crystal, space group, system, functional, remark, result
tetragonal Na2S4ZnZr, #82, "v_Na, in the growth that favours it most", ML-r2SCAN with HSE06 band edges, further charges may be stable, formation energy (E_F = E_g/2) 0.5 eV
monoclinic SSeSi, #14, Al_Si, "an ML model of the study of a defect (r2SCAN+rVV10, against HSE06's band edges, with one trapped carrier's self-interaction removed)", further charges may be stable, mid-gap defect formation energy in the most favourable chemical-potential limit 0.2 eV
orthorhombic CdCu2S4Si, #31, As_S, ML-DD-RSH-CAM, further charges may be stable, E(0/-) - E_VBM 1.5 eV
interface between TiN(001) and B-type pentoxide-structured Nb2O5(100), -, -, ML-r2SCAN+rVV10, this method failed a lab check, reversible work per unit area to separate the interface into two free surfaces 1.4 J/m^2
amorphous Mg69Si31 oxynitride with 47% N, -, -, ML-DFT-r2SCAN, a learned potential made the glass, low-frequency dielectric constant 10
Na3PO3Mo, R3c, (10-14) surface, ML-DFT-r2SCAN, -, ionization potential 3.8 eV
Ni0.49W0.35Ta0.16 glass, -, -, ML-DFT-r2SCAN, a learned potential made the glass, energy of formation ΔE_f 0.1 eV/atom
orthorhombic BeO4Sm2, #33, Sm_O, ML-r2SCAN with HSE06 band edges, further charges may be stable; 4f levels left out, E(+/0) - E_VBM 4.3 eV
tetragonal AlCaPt2Zn, #119, -, ML-DFT-r2SCAN, -, plasma frequency ω_p 5.8 eV
monoclinic Ca4CoNi3O24Si8, #3, -, ML-r2SCAN+U, -, hole effective mass 22 m_0
tetragonal Ir9NbZr2, #123, -, ML-DFT-r2SCAN, -, formation energy -0.8 eV/atom
cubic ordered AlSb0.25As0.75, #215, -, ML-r2SCAN+rVV10, -, average linear thermal expansion coefficient at 300 K 4 ppm/K
In0.125Ga0.875As0.0625P0.9375/Al0.75Ga0.25P on Al0.5Ga0.5As(110), -, -, ML-HSE06 + SOC, this method failed a lab check, conduction band offset of the second layer with respect to the first layer -0.2 eV
TaS2 on top of O-terminated diamond(111), -, -, ML-r2SCAN with HSE06 band edges, this method failed a lab check, E_c − E_F at the interface 3.1 eV
hexagonal Cl9Mo2Rb3, #194, at 300 K, ML-r2SCAN+U+rVV10, -, isotopically pure lattice thermal conductivity 0.5 W/m-K
rhombohedral Be2GeLu2O7, #167, at 300 K, ML-DFT-r2SCAN, -, isotopically pure lattice thermal conductivity 7 W/m-K
In2Te5Au6S4, P4/n, -, ML-DFT-HSE06, -, ion-clamped dielectric constant 11
hexagonal Al4LaMg6, #187, -, ML-DFT-r2SCAN, -, incompressibility 53 GPa
orthorhombic HNNa2O3S, #56, -, ML-DFT-r2SCAN, -, incompressibility 40 GPa
I4/mmm Ba4Sb2O(001) on I4/mmm Ba4As2O(001), -, -, ML-r2SCAN+rVV10 with HSE06 band edges, -, valence band offset of the film with respect to the substrate 0.4 eV
amorphous Co66Si21Zn13 oxide, -, -, ML-r2SCAN+rVV10, a learned potential made the glass, dens. 4.6 g/cc
NiFe3, Cmmm, -, ML-DFT-r2SCAN, without LO-TO splitting, highest Γ-point phonon frequency 290 1/cm
monoclinic CaSe3Zn2, #9, -, ML-DFT-HSE06, -, ion-clamped dielectric constant 5.1
NiGe on top of ZnS(110), -, -, ML-DFT-r2SCAN, -, interface energy per unit area 1.4 J/m^2